Task: estimate the ML-DFT-r2SCAN result for CCuTi₂ [P6₃/mmc].
Answer: vibrational Helmholtz free energy at 600 K -82 meV atom⁻¹

Task: estimate the ML-DFT-r2SCAN result for B₆HoO₁₈ScSr₆ [R3̄].
Answer: vibrational Helmholtz free energy at 600 K -24 meV atom⁻¹

Task: estimate the ML-DFT-r2SCAN result for AlLa₄Si₃ [Pmm2].
Answer: vibrational Helmholtz free energy at 600 K -166 meV atom⁻¹

Q: What does ML-r2SCAN+rVV10 give for Co2SnTe [I-42d]?
A: The vibrational Helmholtz free energy at 600 K is -163 meV atom⁻¹.

Q: What does ML-DFT-r2SCAN give for zinc selenate [Cmcm]?
A: The vibrational Helmholtz free energy at 600 K is -45 meV atom⁻¹.

Task: estimate the ML-DFT-r2SCAN result for AlGeMnO₅ [Pnnm].
Answer: vibrational Helmholtz free energy at 600 K -12 meV atom⁻¹

Q: What does ML-r2SCAN+rVV10 give for RbCeSe2 [R-3m]?
A: The vibrational Helmholtz free energy at 600 K is -222 meV atom⁻¹.

Task: estimate the ML-r2SCAN+rVV10 result for SrCa2Te3 [P-3m1].
Answer: vibrational Helmholtz free energy at 600 K -210 meV atom⁻¹